These calculated values have been blurred a little, so none is exact

crystal & symmetry & case & theory & remark & result \\
\hline
wurtzite AlN & - & Mg occupying one Al site next to an empty Al lattice site & approximate HSE06 & Mg_Al–v_Al can rearrange into a lower defect; v_Al can rearrange into a lower defect & defect-pair binding energy for Mg_Al(-1) + v_Al(+1) → Mg_Al–v_Al(0) 0.64 eV \\
Ga2O3 & C2/m & +4 state of Si interstitial, β-phase & approximate HSE06 & In r2SCAN a form with the displaced host atom further from the guest, or the host further rearranged, lies up to 0.2 eV below the lowest compact form & activation energy for migration (along [0 0 1]) 0.74 eV \\
α-Al2O3 & R-3c & Ca-on-Al substitution as a nearest neighbour of C on the Al sublattice & approximate HSE06 & - & fixed-charge binding energy (q = 0) 1.11 eV \\
BeO & P63mc & Cu on the Be site paired with a Be vacancy [-2], wurtzite, unpaired electrons: 1 & approximate r2SCAN & - & migration barrier (within the (0 0 1) plane) 2.38 eV \\
4H-SiC & - & O atom occupying a C site next to an O atom at an interstitial site & approximate HSE06 & - & fixed-charge binding energy for O_C(0) + O_i(0) → O_C–O_i(0) 4.52 eV \\
wurtzite GaN & - & 1NN complex of a single C atom replacing N with the F_i defect & approximate HSE06 & C_N–F_i(+1) can rearrange into a lower defect; the host may rearrange around C_N–F_i(+1); C_N–F_i can rearrange into a lower defect & +1/0 ionization level above the VBM 0.99 eV \\
h-BN & P63/mmc & C_B-C_N pair & approximate HSE06 & - & binding energy of the neutral pair 4.22 eV \\
rhombohedral LaAlO3 & R-3c & V_O defect and a vacancy left by a missing La atom on neighbouring sites & approximate HSE06 & - & location of ε(+1/0) above the valence band edge 0.52 eV \\
β-Si3N4 & - & first-neighbour pair formed by Si on the N sublattice and Si substituting for N & approximate HSE06 & - & distance of the +2/0 level below the conduction band 4.37 eV \\
zinc-blende GaAs & - & Sn on the Ga sublattice adjacent to In at a site normally held by Ga & approximate HSE06 & - & binding energy (positive if they attract) (In_Ga(0) + Sn_Ga(+1) → In_Ga–Sn_Ga(+1)) -0.21 eV \\
diamond & - & S replacing a C atom & approximate HSE06 & - & (+1/0) level measured from the valence band maximum 3.67 eV \\
monoclinic HfO2 & - & one Y atom in place of a host Hf atom and Sc on the Hf sublattice side by side & approximate HSE06 & - & binding energy (attraction positive) for Sc_Hf(-1) + Y_Hf(-1) → Sc_Hf–Y_Hf(-2) 0.12 eV \\